an ML model of a dielectric-dependent hybrid with spin–orbit coupling gives the BaTi0.25Hf0.75O3/KTaO3 heterojunction, pseudomorphic on CaZr0.25Hf0.75O3(001) (remark: this method failed a lab check) a valence band lineup (BaHf0.75Ti0.25O3 measured from KTaO3) of -0.1 eV.
an ML model of a dielectric-dependent hybrid with spin–orbit coupling predicts that the SrSn0.25Zr0.75O3/Pb0.5Sr0.5HfO3 heterojunction, pseudomorphic on La0.5Bi0.5Ga0.25Sc0.75O3(001) (remark: this method failed a lab check) has a valence band lineup (SrZr0.75Sn0.25O3 measured from Sr0.5Pb0.5HfO3) of -1.4 eV.
an ML model of a dielectric-dependent hybrid with spin–orbit coupling gives the Y0.5La0.5InO3/KNb0.75Ta0.25O3 heterojunction, pseudomorphic on BaTiO3(001) (remark: this method failed a lab check) a valence band lineup (La0.5Y0.5InO3 measured from KTa0.25Nb0.75O3) of 0.1 eV.
an ML model of a dielectric-dependent hybrid with spin–orbit coupling predicts that CaSnO3/LaAl0.5In0.5O3 on Ba0.5Pb0.5Zr0.5Ti0.5O3(001) (remark: this method failed a lab check) has a valence band lineup (CaSnO3 measured from LaAl0.5In0.5O3) of -0.6 eV.
an ML model of a dielectric-dependent hybrid with spin–orbit coupling predicts that the Ag0.5K0.5NbO3/LaIn0.25Sc0.75O3 heterojunction, pseudomorphic on KTaO3(001) (remark: this method failed a lab check) has a valence band lineup (K0.5Ag0.5NbO3 measured from LaSc0.75In0.25O3) of 0.4 eV.
an ML model of a dielectric-dependent hybrid with spin–orbit coupling predicts that KTaO3/KTa0.5Sb0.5O3 on BaSnO3(001) (remark: this method failed a lab check) has a valence band lineup (KTaO3 measured from KTa0.5Sb0.5O3) of 0.3 eV.
an ML model of a dielectric-dependent hybrid with spin–orbit coupling gives the SrTi0.75Sn0.25O3/KTaO3 heterojunction, pseudomorphic on Ba0.5Sr0.5TiO3(001) (remark: this method failed a lab check) a valence band lineup (SrSn0.25Ti0.75O3 measured from KTaO3) of 0.2 eV.
an ML model of a dielectric-dependent hybrid with spin–orbit coupling predicts that the β-In0.5Al0.5GaO3/β-Ga1.75Al0.25O3 heterojunction, pseudomorphic on β-Al1.25Ga0.75O3(010) (remark: this method failed a lab check) has a valence band lineup (β-Al0.5In0.5GaO3 measured from β-Al0.25Ga1.75O3) of 0.3 eV.
an ML model of a dielectric-dependent hybrid with spin–orbit coupling gives the LaGaO3/AgNbO3 heterojunction, pseudomorphic on SrHf0.5Sn0.5O3(001) (remark: this method failed a lab check) a valence band lineup (LaGaO3 measured from AgNbO3) of -0.8 eV.
an ML model of a dielectric-dependent hybrid with spin–orbit coupling gives NaTaO3/KTa0.25Nb0.75O3 on KTaO3(001) (remark: this method failed a lab check) a valence band lineup (NaTaO3 measured from KTa0.25Nb0.75O3) of -0.1 eV.
an ML model of a dielectric-dependent hybrid with spin–orbit coupling gives the KNb0.5Ta0.5O3/YIn0.5Sc0.5O3 heterojunction, pseudomorphic on KNb0.5Sb0.5O3(001) (remark: this method failed a lab check) a valence band lineup (KTa0.5Nb0.5O3 measured from YSc0.5In0.5O3) of 0.2 eV.
an ML model of a dielectric-dependent hybrid with spin–orbit coupling predicts that the KNb0.5Ta0.5O3/PbZrO3 heterojunction, pseudomorphic on SrTiO3(001) (remark: this method failed a lab check) has a valence band lineup (KTa0.5Nb0.5O3 measured from PbZrO3) of -1.0 eV.
an ML model of a dielectric-dependent hybrid with spin–orbit coupling predicts that β-Al1.5Ga0.5O3/β-Al0.5In0.25Ga1.25O3 on β-Ga2O3(001) (remark: this method failed a lab check) has a valence band lineup (β-Al1.5Ga0.5O3 measured from β-Al0.5In0.25Ga1.25O3) of -0.3 eV.
an ML model of a dielectric-dependent hybrid with spin–orbit coupling gives the NaNbO3/Ca0.5Ba0.5SnO3 heterojunction, pseudomorphic on PrScO3(001) (remark: this method failed a lab check) a valence band lineup (NaNbO3 measured from Ba0.5Ca0.5SnO3) of 0.8 eV.
an ML model of a dielectric-dependent hybrid with spin–orbit coupling gives the β-In0.25Al0.75GaO3/β-Ga1.25Al0.75O3 heterojunction, pseudomorphic on β-Al0.75Ga1.25O3(010) (remark: this method failed a lab check) a valence band lineup (β-Al0.75In0.25GaO3 measured from β-Al0.75Ga1.25O3) of 0.0 eV.
an ML model of a dielectric-dependent hybrid with spin–orbit coupling gives the β-AlGaO3/β-In0.5Al1.5O3 heterojunction, pseudomorphic on β-Al0.5Ga1.5O3(010) (remark: this method failed a lab check) a valence band lineup (β-AlGaO3 measured from β-Al1.5In0.5O3) of 0.2 eV.